Estimates, from a fitted model

For each compound: ML-estimated low-frequency dielectric constant; ML-estimated thermal conductivity κ [W/(m K)]
Ca₂Ti₂CuO₇ is 48.4 2.44
La₂Zr₂SiO₉ is 18.2 2.00
Bi₃Ca₄LaO₁₀ is 25.4 1.21
P1̄ Ag₂Mo₃Se₄ is 15.4 1.13
R3c NbAgS₃ is 42.1 1.05
CsNaMoO₄ is 6.5 1.42
TaTbMoO₆ is 24.6 3.19
Ti0.25Zr0.25Hf0.25Sn0.25O1.25Se0.75 is 32.3 1.95
RbSrF3 is 7.1 2.37
LiVCoO₄ is 10.8 2.67
Ba₂Ho₀.₇₅Dy₀.₂₅NbCe₀.₀₁₈O₆.₀₄ is 40.4 2.47
Ca₀.₉₅Sr₀.₀₅O is 12.6 12.2
I₅Te is 8.1 0.480
NdBa₂TaO₆ is 38.9 1.98
Cd₄B₆SO₁₂ is 8.0 6.0
Ti₀.₂₅Zr₀.₂₅Hf₀.₂₅Sn₀.₀₇₅Si₀.₁₇₅O₂ is 21.3 2.79
Sr3Zn2(BrO2)2 is 11.6 1.88
Mg₂SeS is 14.2 4.51
BiTe3Cl15 is 9.3 0.482
CdSb₂ is 24.9 2.11
Ca2SrTeO6 is 13.0 2.54
I23 Ti(La₃O₅)₄ is 23.4 2.34
Ca₄YIn₃O₁₀ is 16.1 2.22
LuAl₀.₀₁Cr₀.₉₉O₃ is 19.3 4.08